# Neural-network predictions (not first-principles results)

Calculations on Cu₃LiNiO₂₄Sc₃Te₄ in C2/m with ML-HSE yield an electronic permittivity of 4.88.
Calculations on a film of cubic YSb (100) on tetragonal CaWO₄ (001) with ML-r2SCAN+rVV10 with HSE06 band edges (remark: this method failed a lab check) yield an electron barrier of 0.72 eV.
With ML-HSE, we obtain for a-Ge₁₂As₂₀Sb₂₃Te₂₈Se₁₇ (at.%) (remark: a learned potential made the glass) a predicted gap without tail states of 1.43 eV.
With ML-r²SCAN, we obtain for the neutral carbon vacancy (V(C)) in CNaNpO₅ in Pmn2₁ (under carbon-rich conditions) a formation energy of 6.09 eV.
With ML-r2SCAN with HSE06 band edges, we obtain for oxygen-site nitrogen (N(O)) in O₈RaRb₃SiTa in Amm2 (at the allowed chemical potentials that minimize its formation energy) (remark: further charges may be stable) a formation energy with Fermi level in mid gap of 2.51 eV.
With ML-r2SCAN+rVV10, we obtain for In₂LiMg₄RbS₄Se₄ in Cm a mean lattice thermal conductivity with one isotope of each element at 300 K by the Boltzmann equation in r2SCAN of 2.00 W/(m K).
Calculations on Ir3Bi2 in Ibam with ML-r²SCAN yield a formation energy of 0.18 eV per atom.
With ML-r2SCAN+rVV10, we obtain for a-(MgO)₀.₄₀₇(ZrO₂)₀.₃₁₉(Ga₂O₃)₀.₀₉₉(ZnO)₀.₁₇₆ (remark: a learned potential made the glass) a density of 4.64 g/cm³.
With ML-HSE06 with spin–orbit coupling, we obtain for an AlAs₀.₅₆₂₅Sb₀.₄₃₇₅/Al₀.₄₃₇₅Ga₀.₅₆₂₅As₀.₄₃₇₅P₀.₅₆₂₅ heterostructure, strained to InP (001) (remark: this method failed a lab check) a hole barrier from the first layer into the second of 0.11 eV.
With ML-r2SCAN+rVV10, we obtain for a (10-1)-oriented P₂Rb₃Se₈Sm surface in P2₁ (from the bulk band edges) (remark: 4f levels left out) an ionization potential of 4.51 eV.
With ML-r²SCAN, we obtain for aluminum containing dissolved tellurium at 700 kelvin a free energy of segregation to grain boundaries of -1.08 eV.
With ML-r2SCAN+rVV10, we obtain for SSr₂Te in R3m a hole mass of 0.80 m_e.
With ML-r2SCAN with hybrid band edges, we obtain for the interface between a-Tm₀.₈Hf₀.₂O₁.₆ and GaN (remark: a learned potential made the glass; this method failed a lab check; 4f levels left out) an electron barrier of 1.52 eV.
Calculations on a-C₅₀H₃₂Si₁₈ (density 1.798 g/cm³) with ML-r2SCAN+rVV10 (remark: a learned potential made the glass) yield a formation energy of 0.23 eV/atom.
Calculations on a (111)-oriented GaY surface in Fm-3m with ML-r²SCAN yield a work function of 3.48 eV.
With ML-r²SCAN, we obtain for GeMg₉O₁₅Si₂ in Pna2₁ a formation energy of -2.89 eV per atom.
With ML-r2SCAN+rVV10, we obtain for C10H16Br4O7Zn in P-1 a predicted band gap of 3.79 eV.
With ML-r²SCAN, we obtain for a (0001)-oriented As₃Ga₃Y₁₀ surface in P-62m a work function of 2.74 eV.
Calculations on CaB2P2F14 in R-3 with ML-r2SCAN and r2SCAN+rVV10 yield a static dielectric constant of 4.53.
With ML-HSE, we obtain for zinc-site lithium (Li(Zn)) in Cu₂GeSe₄Zn in I-42m (remark: further charges may be stable) a transition level above valence band (0/-1) of 0.05 eV.
Calculations on an Y₀.₅Bi₀.₅ScO₃/Ba₀.₅Ca₀.₅Zr₀.₂₅Hf₀.₇₅O₃ heterostructure, strained to Ba₀.₅Pb₀.₅TiO₃ (001) with an ML model of a dielectric-dependent hybrid with spin–orbit coupling (remark: this method failed a lab check) yield a hole barrier from the first layer into the second of 1.50 eV.
With ML-r2SCAN and r2SCAN+rVV10, we obtain for Ag₇BaCu₃F₂₁Mg₃ in P-4m2 a static dielectric constant of 9.6.
With ML-r²SCAN, we obtain for crystalline Sc₃Zr/a-HfO₂ (remark: a learned potential made the glass) a unrelaxed work of separation of 4.42 J/m².
With ML-r2SCAN+rVV10, we obtain for B₄H₆O₃ in P2₁/c a bulk modulus of 12.2 GPa.